{"formula": "S₈Sn₂Ti₃(100)", "sg": "#12", "case": "from the bulk band edges", "xc": "ML-HSE", "ionization potential [eV]": 4.91}
{"formula": "silver thiophosphate(100)", "sg": "#31", "case": "from the bulk band edges", "xc": "ML-r²SCAN", "ionization potential [eV]": 5.72}
{"formula": "Al₂N₂O₃SnSr(011)", "sg": "#19", "case": "from the bulk band edges", "xc": "ML-HSE", "ionization potential [eV]": 5.97}
{"formula": "O₅SrZr₂(100)", "sg": "#67", "case": "from the bulk band edges", "xc": "ML-r²SCAN", "ionization potential [eV]": 5.48}
{"formula": "Al₂GeN₄Zn(101)", "sg": "#121", "case": "from the bulk band edges", "xc": "ML-r²SCAN", "ionization potential [eV]": 6.21}
{"formula": "Pb2InGaTe5", "sg": "Pbca", "case": "(010) surface, from the bulk band edges", "xc": "ML-HSE", "ionization potential [eV]": 5.02}
{"formula": "As₂BaO₆(010)", "sg": "#55", "case": "from the bulk band edges", "xc": "ML-r²SCAN", "ionization potential [eV]": 7.14}
{"formula": "GaHf₂O₈Ta(031)", "sg": "#44", "case": "from the bulk band edges", "xc": "ML-HSE", "ionization potential [eV]": 8.35}